Values estimated by a neural network for known or invented materials

Pt(001) on top of ScN(001) (rock salt type)
functional: ML-r²SCAN+rVV10 with HSE06 band edges
n-type SBH: 0.14 eV

amorphous SiO2/HfO2 stack with an oxide layer whose cations are 50% molybdenum and 50% samarium
functional: ML-r²SCAN
remark: a learned potential made the glass; this method failed a lab check; the HfO2 is largely crystalline
Vt shift: -0.318 V

Ru9S4O8 (Ibca)
functional: ML-r²SCAN
Drude plasma frequency calculated with r2SCAN: 1.83 eV

Zn0.125Mg0.875S0.3125Se0.6875/AlAs1−xSbx (x = 0.6875), coherently strained to (001)-oriented InP
functional: ML-HSE06 + SOC
remark: this method failed a lab check
valence band lineup (Zn0.125Mg0.875S0.3125Se0.6875 measured from AlAs0.3125Sb0.6875): -2.15 eV

K2S5 (P2_12_12_1), at 300 K
functional: ML-r²SCAN+rVV10
lattice thermal conductivity κl in the absence of isotopic disorder: 0.51 W/(m K)

(0001) Ag21Cu14Sb5 surface (P-3)
functional: an ML model of the study of adsorption in HSE06+D4 (starting from r²SCAN+rVV10's structures)
HSE06-D4 adsorption energy of HCOO: -0.78 eV

(1 1 0) PbCaSiO5 surface (C2/c)
functional: ML-RPBE
Ead of H using RPBE: -1.49 eV

Li(110) on TaN-ended TaN(10−11) (tungsten carbide structure)
functional: ML-r²SCAN+rVV10
remark: this method failed a lab check
work of separation W_sep: 2.22 J/m^2

Os impurity in Pt at T = 850 K
functional: ML-r²SCAN
grain boundary segregation free energy: 0.02 eV

Cu2Ca(AuO3)2 (C2/c)
functional: ML-HSE
enthalpy of formation: -0.83 eV atom⁻¹

GaSnCa (P-6m2)
functional: ML-r²SCAN
enthalpy of formation: -0.51 eV atom⁻¹

Bi3Sr in contact with a-Al2O3
functional: ML-r²SCAN
remark: a learned potential made the glass
unrelaxed W_sep: 1.12 J/m^2

La12Ga2Cu3Ag13 (Pmmm)
functional: ML-r²SCAN
ħω_p: 2.74 eV

In0.1875Al0.8125As0.625P0.375/InxGa1−xP (x = 0.625), coherently strained to (001)-oriented In0.35Ga0.65As
functional: ML-HSE06 + SOC
remark: this method failed a lab check
valence band lineup (In0.1875Al0.8125As0.625P0.375 measured from In0.625Ga0.375P): -0.09 eV

rhombohedral Bi2Se3(0001)/HgSe(110) (F-43m) interface
functional: ML-r²SCAN+rVV10 with HSE06 band edges
valence band lineup (Bi2Se3 measured from HgSe): -0.41 eV

K2PtCuSn2 (P3m1)
functional: ML-r²SCAN
bulk elastic modulus: 29.3 GPa

Hf2ScGe3 (Pnma)
functional: ML-r²SCAN, quasi-harmonic to first order
direction-averaged linear expansion coefficient αL(300 K) computed with the r2SCAN functional: 9.9 ppm/K

Tm2LiTe (Cmcm)
functional: ML-r²SCAN
modulus of elasticity in shear: 29.7 GPa

zinc-blende BeTe(110) covered by cubic LiBr(110)
functional: ML-r²SCAN+rVV10
remark: this method failed a lab check
work of separation W_sep: 0.70 J/m^2

ZnSe0.3125Te0.6875/Al0.1875Ga0.8125As0.0625Sb0.9375 on InP(001)
functional: ML-HSE06 + SOC
remark: this method failed a lab check
conduction band lineup (Al0.1875Ga0.8125As0.0625Sb0.9375 measured from ZnSe0.3125Te0.6875): -0.07 eV

Hf2InO4N (Cmcm)
functional: ML-r²SCAN
electronic contribution to the dielectric constant from r2SCAN: 4.46

CaSc2Ga6 (P6/mmm)
functional: ML-r²SCAN
modulus of elasticity in shear: 52 GPa

BAs(001)–VRh3 interface
functional: ML-r²SCAN with HSE06 band edges
remark: this method failed a lab check
n-type SBH: 1.38 eV

a-Si26As24Se50
functional: ML-r²SCAN+D3
remark: a learned potential made the glass
estimated bandgap without tail states: 2.02 eV

BeTe(001)–NiGa interface
functional: ML-r²SCAN
interfacial energy: 1.01 J/m^2

H2MgNiF6 (Fm-3m)
functional: ML-r²SCAN+U
effective mass of a hole (m*h): 9.7 m0

Cu3Y4P8 (P-4m2)
functional: ML-r²SCAN+rVV10
enthalpy of formation: -1.00 eV atom⁻¹

Hf4Zn2Si5 (P31m)
functional: ML-r²SCAN
estimated E_gap: 0.00 eV

monolayer GaTe on Pb(100)
functional: ML-r²SCAN+rVV10
unrelaxed work of adhesion: 0.28 J/m^2

FeEr7Br12 (R-3)
functional: ML-HSE
remark: 4f levels left out
estimated E_gap: 0.54 eV

ZnCu2Ni2Sc (Cmmm)
functional: ML-r²SCAN
bulk elastic modulus: 145 GPa

Ca6Sc2Mn2HO12 (P-4)
functional: ML-r²SCAN
effective mass of a hole (m*h): 10.5 m0